# Estimates from a network trained on simulations for possibly hypothetical materials

Calculations on the (10-11) surface of MgSb2O6 in P-31m (from the bulk band edges) with ML-HSE06 yield an ionization potential (IP) of 9.25 eV.